Task: estimate the ML-r2SCAN with HSE06 band edges result for Cl on O's site in Sr2Y2Mg2TaNbO12 (P-1) (remark: further charges may be stable).
Answer: acceptor ionization energy (0/-1) 4.60 eV

Q: What does ML-r2SCAN+rVV10 give for a-Si57N43 (at.%, ρ = 2.500 g/cm³) (remark: a learned potential made the glass)?
A: The ΔEf is -0.67 eV atom⁻¹.

Task: estimate the ML-r2SCAN+rVV10 result for amorphous Te45Al34Ta21 oxide (remark: a learned potential made the glass).
Answer: Young's modulus E 69 GPa

Task: estimate the ML-DFT-HSE06 result for tungsten incorporated on the lutetium sublattice in Lu3ONS2 (C2/m, No. 12) (remark: further charges may be stable).
Answer: acceptor ionization energy (0/-1) 3.15 eV